Within ML-r2SCAN+rVV10 with HSE06 band edges, rhombohedral Sb (0001)/tetragonal CaGeN2 (001) (remark: this method failed a lab check) is found to have a Schottky barrier to the conduction band of 2.14 eV. Within ML-r2SCAN+rVV10 with HSE06 band edges, cubic Ta (110)/hexagonal CuAlO2 (10-10) (remark: this method failed a lab check) is found to have a Schottky barrier to the conduction band of 1.52 eV. tetragonal Nb5Te4 (100)/orthorhombic InGaN2 (010) [wurtzite (10-10)] was studied in ML-r2SCAN+rVV10 with HSE06 band edges (remark: this method failed a lab check), where its Schottky barrier to the conduction band equals -0.02 eV. rhombohedral LiPb (11-20)/rhombohedral MgCN2 (01-12) was studied in ML-r2SCAN+rVV10 with HSE06 band edges (remark: this method failed a lab check), where its Schottky barrier to the conduction band equals 2.02 eV.